formula & space group & functional & intensity reflection coefficient at 550 nm [%] \\
\hline
intermetallic YPd$_5$Ga$_2$ & Immm & ML-r²SCAN & 58.3 \\
HfZrNbAl & Amm2 & ML-r²SCAN & 53.7 \\
Cs$_2$NaHgF$_6$ (cesium sodium mercury fluoride) & Fm$\bar{3}$m & ML-r²SCAN & 8.2 \\
intermetallic BaSr$_6$LaNb$_6$ & P2/c & ML-r²SCAN & 52.0 \\
ZrPd8Al2 & Immm & ML-r²SCAN & 57.0 \\
intermetallic Mn$_7$Pd$_{11}$Pt$_{21}$ & Cmcm & ML-r²SCAN & 65.3 \\
intermetallic Ca$_{13}$Cu$_3$Hg$_3$Pd$_9$ & Pm$\bar{3}$m & ML-r²SCAN & 66.0 \\
intermetallic Zr$_2$Cu$_3$Ni & R$\bar{3}$m & ML-r²SCAN & 59.0 \\
Ta$_4$ReN$_3$ (tantalum rhenium nitride) & P4/mmm & ML-r²SCAN & 58.8 \\
intermetallic MgPdBi$_2$ & I4/mmm & ML-r²SCAN & 65.1 \\
AlMo$_3$N$_5$ (aluminum molybdenum nitride) & P4/nmm & ML-r²SCAN & 42.3 \\
Zr$_3$Sc$_2$Ta$_6$V$_4$B$_{18}$ & C2/m & ML-r²SCAN & 49.4 \\
intermetallic YZrAg$_6$ & P6$_3$22 & ML-r²SCAN & 52.0 \\
intermetallic CaPdZn$_4$ & Cmcm & ML-r²SCAN & 80.0 \\
intermetallic Ca$_{24}$Mg$_3$Pd$_4$Pt$_8$ & Imm2 & ML-r²SCAN & 60.9 \\
Y$_6$Nb$_2$Pd$_6$Se$_5$ (yttrium niobium palladium selenide) & R3 & ML-r2SCAN+rVV10 & 40.1 \\
intermetallic Ca$_3$MgZn$_3$ & C2/m & ML-r²SCAN & 73.1 \\
SrCa$_4$Sc$_2$Nb$_3$O$_{14}$ & P$\bar{6}$m2 & ML-r²SCAN & 8.4 \\
intermetallic Sr$_3$Pd$_8$Fe & R3m & ML-r²SCAN & 55.1 \\
HfTi$_3$Te$_6$O$_2$ & P$\bar{3}$m1 & ML-r2SCAN+rVV10 & 38.5 \\
intermetallic AuRh$_2$Al$_4$ & P4/mmm & ML-r²SCAN & 54.7 \\
intermetallic MgCu$_{24}$Bi$_7$Pd$_{32}$ & P1 & ML-r²SCAN & 58.9 \\
BiGaNbO$_6$ (bismuth gallium niobium oxide) & P312 & ML-r²SCAN & 22.4 \\
intermetallic FeZnIr$_2$ & I$\bar{4}$m2 & ML-r²SCAN & 63.0 \\
RbAgVTe$_2$S & I4mm & ML-r2SCAN+rVV10 & 28.8 \\
SrWO$_2$N & P1 & ML-r²SCAN & 23.3 \\
Sc$_4$Al$_5$GaMoRu$_9$ & P$\bar{3}$1m & ML-r²SCAN & 52.2 \\
intermetallic BaPt$_2$Ga$_5$ & Immm & ML-r²SCAN & 61.9 \\
Pt3NbMn4 & Pmmm & ML-r²SCAN & 57.1 \\
Ti$_4$GeC$_2$S & P$\bar{6}$m2 & ML-r²SCAN & 48.0 \\
Zr2MoAg & P4/mmm & ML-r²SCAN & 52.9 \\
intermetallic Sc$_4$RuCa$_3$ & P4/mmm & ML-r²SCAN & 50.3 \\